Estimated by a model fitted to DFT

C11b TaNi2(112) on orthorhombic VB(010)
functional: surrogate r2SCAN+rVV10
work of separation: 5.1 J m⁻²

C2/m TaSb2(20-1) on P212121 BaSiO3(001)
functional: surrogate r2SCAN+rVV10
remark: this method failed a lab check: work of separation
work of separation: 0.4 J m⁻²

tetragonal CuAlSe2(101) on tetragonal ZnCN2(110)
functional: surrogate r2SCAN+rVV10
work of separation: 1.2 J m⁻²

β-Ta2N(10-10) on orthorhombic Pd7Se4(100)
functional: surrogate r2SCAN+rVV10
work of separation: 3.6 J m⁻²

P-3m1 Ti2O(0001) on I-42d CuBSe2(101)
functional: surrogate r2SCAN+rVV10
remark: this method failed a lab check: work of separation
work of separation: 3 J m⁻²

face-centered cubic Al(111) on hexagonal Pt2Ge(11-21)
functional: surrogate r2SCAN+rVV10
work of separation: 3.3 J m⁻²

Fm-3m Cu(100) on Fm-3m PtIn2(110)
functional: surrogate r2SCAN+rVV10
work of separation: 2.6 J m⁻²

Fm-3m CaO(100) on C2/c BiO2(11-1)
functional: surrogate r2SCAN+rVV10
work of separation: 0.9 J m⁻²